Estimates, from a fitted model

# ML-estimated lattice constant a [Å]
BaAgSeF (P4/nmm) is 4.335
PrCo4Si3N9 (Im-3) is 7.06
Cr1.9Pt4.1P (P4/mmm) is 3.841
Cu2PdO2F2 (I4/mmm) is 6.61
Ta0.09Nb0.91C (Fm-3m) is 4.641
MnInFe2 (Fm-3m) is 6.182
Ho2BeS4 (Fd-3m) is 10.59
Ca3AsI3 (I4_132) is 7.66
Lu2.92Y0.08In (P6_3/mmc) is 6.308
Ba3Bi2WO9 (P-3c1) is 6.38
KRbTeH6O6 (P31c) is 7.56
Li2HgPb3O8 (Fd-3m) is 8.80
Er3In5O12 (Ia-3d) is 12.60
Cu2ZnSn0.52Ge0.48Se4 (I-4) is 5.673
YbBi (Fm-3m) is 6.41
SmSr3 (Pm-3m) is 6.286
PMg2In (Fm-3m) is 4.868
LuNi3 (P63/mmc) is 4.714
PrAl2Pt (Fm-3m) is 5.698
SmCo3B1.9Y0.1 (P6/mmm) is 5.328
SrMg2Be2 (I4/mmm) is 5.137
Ba3Tm2S5Cl2 (I4/mmm) is 4.868
Cs3ScBr6 (Fm-3m) is 11.62
CaTbO3 (R-3c) is 6.124
SmMn2Si20 (Fd-3m) is 10.75
Tb3NiInS7 (P6_3) is 9.58
Sc0.946Fe3.934Al7.2Ga0.8 (I4/mmm) is 8.42
BaPr2S4 (I-43d) is 8.89
InPd3O (Pm-3m) is 4.213
Ni2SnS2 (P6_3/mmc) is 3.955
Eu0.9S0.1 (Im-3m) is 8.85
PrZrLa (I4/mmm) is 3.958